Surrogate-model predictions

estimated r2SCAN+rVV10 predicts that Pm-3m TmAu (110) on R-3m CsICl2 (11-20) (remark: this method failed a lab check: work of separation) has a W_sep of 1.77 J/m2.
estimated r2SCAN+rVV10 predicts that Cmcm HfSi2 (001) on I4/mmm In (001) has a W_sep of 1.5 J/m2.
estimated r2SCAN+rVV10 predicts that Pm-3m CoGa (110) on P21/m HfTe3 (001) has a W_sep of 1.55 J/m2.
estimated r2SCAN+rVV10 predicts that Pm-3m ScRh3 (100) on P63/mmc PtSb (10-10) has a W_sep of 2.88 J/m2.
estimated r2SCAN+rVV10 predicts that Fm-3m HfN (100) on P63/mmc La (0001) has a W_sep of 2.06 J/m2.
estimated r2SCAN+rVV10 predicts that Pnma SrRuO3 (010) on Fd-3m LaRh2 (110) has a W_sep of 3.19 J/m2.
estimated r2SCAN+rVV10 predicts that Fm-3m ThP(100) on R-3m NaHF2(01-12) (remark: this method failed a lab check: work of separation) has a W_sep of 0.6 J/m2.
estimated r2SCAN+rVV10 predicts that P42/mnm RuO2(100) on I41md TaP(001) has a W_sep of 4.77 J/m2.
estimated r2SCAN+rVV10 gives P63/mmc Ti2GaN(0001) on Pm-3m SrTl(111) a W_sep of 2.63 J/m2.
estimated r2SCAN+rVV10 predicts that P-3m1 SrMg2Bi2 (10-11) on P-3m1 Ce2N2Se (01-11) has a W_sep of 0.82 J/m2.
estimated r2SCAN+rVV10 predicts that P21/m TaS3 (10-1) on Pnma Ca2Si (011) (remark: this method failed a lab check: work of separation) has a W_sep of 1.3 J/m2.
estimated r2SCAN+rVV10 predicts that I4/mcm Ta2Si (101) on P63/mmc Ti3AlC2 (0001) has a W_sep of 3.99 J/m2.
estimated r2SCAN+rVV10 gives P4/mmm TaRu (101) on Cmcm ZrSi2 (021) a W_sep of 3.73 J/m2.
estimated r2SCAN+rVV10 gives P4/nmm TmOI(001) on Pm-3m LaAlO3(110) a W_sep of 0.33 J/m2.
estimated r2SCAN+rVV10 predicts that Cmcm NaAlF4 (010) on F-43m AlSb (110) has a W_sep of 0.18 J/m2.
estimated r2SCAN+rVV10 predicts that K(110) on B-ended NbB2(0001) (aluminium diboride structure) (remark: this method has passed no lab check, and failed one on pairs that react) has a W_sep of 1.54 J/m2.